Surrogate-model predictions

Formula & Space group & System & Method & Result \\
\hline
monoclinic HfO$_{2}$ & #14 & (Li$_{\mathrm{i}}$ + Nb$_{\mathrm{Hf}}$) complex & ML-HSE06 & complex binding energy (Fermi level at the host's own trapped hole's level, positive means attraction) -0.09 eV \\
gallium nitride GaN & - & (Cu$_{\mathrm{i}}$ + Hf$_{\mathrm{Ga}}$) complex & ML-HSE06 & complex binding energy (Hf$_{\mathrm{Ga}}^{+}$ + Cu$_{\mathrm{i}}^{+}$ -> (Hf$_{\mathrm{Ga}}$-Cu$_{\mathrm{i}}$)$^{2+}$, positive means attraction) -0.22 eV \\
4H-SiC & P63mc & Ga on C's site next to a vacancy of C & surrogate HSE06 & complex binding energy (Ga$_{\mathrm{C}}^{-}$ + V$_{\mathrm{C}}^{-}$ -> (Ga$_{\mathrm{C}}$-V$_{\mathrm{C}}$)$^{2-}$, positive means attraction) 1.13 eV \\
monoclinic ZrO$_{2}$ & - & interstitial vanadium atom neighboring a Ga substitutional on Zr & surrogate HSE06 & complex binding energy (Ga$_{\mathrm{Zr}}^{-}$ + vanadium$_{\mathrm{i}}^{+}$ -> (Ga$_{\mathrm{Zr}}$-vanadium$_{\mathrm{i}}$)$^{0}$, positive means attraction) 0.96 eV \\
monoclinic Ga$_{2}$O$_{3}$ & - & (Cu$_{\mathrm{i}}$ + Hf$_{\mathrm{Ga}}$) complex & ML-estimated HSE06 & complex binding energy (Hf$_{\mathrm{Ga}}^{+}$ + Cu$_{\mathrm{i}}^{2+}$ -> (Hf$_{\mathrm{Ga}}$-Cu$_{\mathrm{i}}$)$^{3+}$, positive means attraction) -0.78 eV \\
theta-Al$_{2}$O$_{3}$ & - & (N$_{\mathrm{i}}$ + Ta$_{\mathrm{Al}}$) complex & estimated HSE06 & complex binding energy (Ta$_{\mathrm{Al}}^{2+}$ + N$_{\mathrm{i}}^{0}$ -> (Ta$_{\mathrm{Al}}$-N$_{\mathrm{i}}$)$^{2+}$, positive means attraction) 0.29 eV \\